monoclinic tetraarsenic pentasulfide (As$_{4}$S$_{5}$) (space group #11), interstitial H; an ML model of the study of a defect (r2SCAN+rVV10, against HSE06's band edges) (remark: further charges may be stable); defect's formation energy in mid-gap, under the growth that favours it 1.36 eV
triclinic PtSnO$_{4}$ (space group #2), interstitial Sn, in the growth that favours it most; ML-r2SCAN with HSE06 band edges (remark: further charges may be stable); formation energy with Fermi level in mid gap 4.56 eV
Cu2HgSeSnTe3 (space group #8), vacant Cu site (Va_Cu), under the most favorable growth conditions for the defect; ML-r2SCAN+rVV10 with HSE06 band edges (remark: further charges may be stable); formation energy with Fermi level in mid gap 0.22 eV
Cd3Te2S (space group P3m1), Li on Cd's site; an ML model of the study of a defect (r2SCAN+rVV10, against HSE06's band edges) (remark: further charges may be stable); defect's formation energy in mid-gap, under the growth that favours it 0.26 eV
ZrTe2O8 (space group C2/c), interstitial H; an ML model of the study of a defect (r2SCAN, against HSE06's band edges, with one trapped carrier's self-interaction removed) (remark: further charges may be stable); defect's formation energy in mid-gap, under the growth that favours it -0.13 eV
orthorhombic NaLiSnTe$_{2}$ (space group #62), interstitial F; an ML model of the study of a defect (r2SCAN+rVV10, against HSE06's band edges) (remark: further charges may be stable); defect's formation energy in mid-gap, under the growth that favours it 1.03 eV
PbSO4 (space group Cm), O vacancy, in the growth that favours it most; ML-r2SCAN with HSE06 band edges (remark: further charges may be stable); formation energy with Fermi level in mid gap 0.71 eV
rhombohedral Mg$_{10}$Be$_{2}$As$_{5}$P$_{3}$ (space group #148), As-on-Be antisite defect, in the growth that favours it most; ML-r2SCAN with HSE06 band edges (remark: further charges may be stable); formation energy with Fermi level in mid gap 1.75 eV
triclinic C$_{32}$H$_{30}$O$_{8}$S$_{2}$ (space group #2), interstitial C, in the growth that favours it most; ML-r2SCAN with HSE06 band edges (remark: further charges may be stable); formation energy with Fermi level in mid gap 2.71 eV
orthorhombic Sc$_{2}$SeS$_{2}$ (space group #71), Sc-site Eu, in the growth that favours it most; ML-r2SCAN with HSE06 band edges (remark: further charges may be stable); formation energy with Fermi level in mid gap 1.00 eV
Tl3SbS3 (space group R3m), Pb on S's site, in the growth that favours it most; ML-r2SCAN+rVV10 with HSE06 band edges (remark: further charges may be stable); formation energy with Fermi level in mid gap 2.04 eV
tetragonal CdBeTe$_{2}$ (space group #122), Be vacancy, in the growth that favours it most; ML-r2SCAN+rVV10 with HSE06 band edges (remark: further charges may be stable); formation energy with Fermi level in mid gap 0.03 eV
orthorhombic BaBeO$_{2}$ (space group #26), interstitial O, in the growth that favours it most; ML-r2SCAN with HSE06 band edges (remark: further charges may be stable); formation energy with Fermi level in mid gap 0.75 eV
ScTaO4 (space group P2/c), Dy on Sc's site, in the growth that favours it most; ML-r2SCAN with HSE06 band edges (remark: further charges may be stable); formation energy with Fermi level in mid gap 0.34 eV
tetragonal ordered Ga$_{0.5}$Al$_{0.5}$Sb (space group #122), Ga-site Fe, in the growth that favours it most; ML-r2SCAN+rVV10 with HSE06 band edges (remark: further charges may be stable); formation energy with Fermi level in mid gap 1.20 eV
orthorhombic Ba$_{2}$GeSe$_{4}$ (space group #40), Ba vacancy, in the growth that favours it most; ML-r2SCAN+rVV10 with HSE06 band edges (remark: further charges may be stable); formation energy with Fermi level in mid gap 0.87 eV